Neural-network predictions for possibly hypothetical materials (not simulated directly).

a-S-As-Sb-Ga (30 at.% As, 15 at.% Sb and 13 at.% Ga, balance S) was studied in an ML model of a learned potential, where its density equals 4.1 g/cm³. Within ML-r²SCAN with hybrid band edges, a-B0.7Ti0.3O1.65 on top of GaN (remark: a learned potential made the glass; this method failed a lab check) is found to have an electron barrier of 1.9 eV.